Estimated by a model fitted to DFT

Crystal; Symmetry; System; Theory; Result
theta-Al2O3; C2/m; oxygen atom at an interstitial site beside a Na_Al substitution; ML-estimated HSE06; neutral complex dissociation energy 2.18 eV
monoclinic Ga2O3; -; Ba-on-Ga substitution and a single Cu interstitial on neighbouring sites; ML-estimated HSE06; binding energy (positive if they attract) (between neutral defects) 3.65 eV
diamond-cubic Ge; Fd-3m; Be interstitial beside a S atom occupying a Ge site; ML-estimated HSE06; neutral binding energy 1.43 eV
polar orthorhombic HfO2; -; Sn_Hf-Ta_Hf complex; estimated HSE06; binding energy of the pair in charge state -7 -0.97 eV
HfZrO4; Pc; As on O's site next to Sr on Hf's site, an ordered alloy; ML-predicted HSE06; binding energy (positive if they attract) (As_O(+3) + Sr_Hf(-2) → As_O–Sr_Hf(+1)) 1.65 eV
zinc-blende SiGe; -; Mg substituting for Si in the first coordination shell of the O_i defect, an ordered alloy; surrogate HSE06; binding energy for E_F pinned at the valence band's top 0.71 eV
tetragonal SrTiO3; -; cadmium substituting for titanium next to a Si_Ti substitution; ML-estimated HSE06; binding energy (attraction positive) for Cd_Ti(0) + Si_Ti(0) → Cd_Ti–Si_Ti(0) 0.26 eV
zinc-blende ZnS; -; complex of one Li atom in an interstitial position and the Al-on-Zn substitution at nearest-neighbour separation; ML-predicted HSE06; complex binding energy, Al_Zn(+1) + Li_i(+1) → Al_Zn–Li_i(+2) -0.44 eV
bixbyite In2O3; -; Mg on In's site next to Sb on In's site; ML-predicted HSE06; charge-neutral pair binding energy 2.69 eV
rhombohedral LaAlO3; -; substitutional Mo on the La site next to the Fe_Al substitutional defect; estimated HSE06; binding energy evaluated at the valence band's top -0.67 eV
zinc-blende InP; F-43m; Ti_In-V_P complex; ML-HSE06; energy lowering upon pairing, Ti_In(+1) + v_P(-1) → Ti_In–v_P(0) 0.59 eV
rutile GeO2; P42/mnm; Ca on Ge's site next to interstitial vanadium (V, which isn't a vacancy); surrogate HSE06; binding energy (positive if they attract) (Ca_Ge(-2) + vanadium_i(+3) → Ca_Ge–vanadium_i(+1)) 3.15 eV
3C-SiC; F-43m; Be_Si-Ge_C pair; ML-HSE06; Fermi-level-dependent binding energy at the valence band's top 2.35 eV
c-Si; -; Al_Si-Pd_Si pair; ML-estimated HSE06; reaction energy gain for Al_Si(-1) + Pd_Si(+1) → Al_Si–Pd_Si(0) 0.91 eV
wurtzite ZnO; P63mc; nearest-neighbor pair of Si substituting for Zn and Mn on the Zn site; ML-HSE06; energy released by the reaction Mn_Zn(0) + Si_Zn(+2) → Mn_Zn–Si_Zn(+2) 0.14 eV
zinc-blende GaP; -; Fe_Ga substitutional defect with substitutional Mo on the Ga site as its nearest neighbour; ML-predicted HSE06; binding energy of the +2 complex 0.14 eV
α-quartz SiO2; -; Fe on Si's site next to Mg on Si's site; surrogate HSE06; energy lowering upon pairing, Fe_Si(0) + Mg_Si(+1) → Fe_Si–Mg_Si(+1) 1.59 eV
InGaZnO4; P2/m; As_Zn-Ti_Ga complex, an ordered alloy; ML-predicted HSE06; pair binding energy at total charge +4 -0.77 eV
wurtzite GaN; -; complex of an extra O atom between lattice sites and the La_Ga substitutional defect at nearest-neighbour separation; estimated HSE06; binding energy with the Fermi level at mid-gap 0.48 eV
rutile SnO2; P42/mnm; Br_O-Nb_Sn complex; ML-estimated HSE06; binding energy associated with Br_O(+1) + Nb_Sn(+1) → Br_O–Nb_Sn(+2) -0.34 eV
CaF2; Fm-3m; Ta on Ca's site next to a vacancy of F; ML-estimated HSE06; energy released by the reaction Ta_Ca(+2) + v_F(+1) → Ta_Ca–v_F(+3) -0.66 eV
monoclinic ZrO2; -; Sc on Zr's site next to Sn on Zr's site; ML-predicted HSE06; pair binding energy for a Fermi level at the host's own trapped hole's level 0.03 eV
zinc-blende CdTe; -; F occupying one Te site adjacent to the Te vacancy; surrogate HSE06; binding energy (positive if they attract) (between neutral defects) 0.51 eV
bulk 2H-MoS2; -; first-neighbour pair formed by the Si-on-Mo substitution and one Li atom in place of a host Mo atom; estimated HSE06; fixed-charge binding energy for Li_Mo(0) + Si_Mo(0) → Li_Mo–Si_Mo(0) 1.04 eV